# Machine-learning estimates for real and hypothetical materials (not calculations)

| Formula | Method | Remark | Valence band offset (first layer relative to the second layer) [eV] |
|---|---|---|---|
| Mg$_{0.5}$Hg$_{0.5}$Se/Cd$_{0.9375}$Hg$_{0.0625}$Se, strained to GaSb (110) | ML-HSE06 with spin–orbit coupling | this method failed a lab check | -0.1 |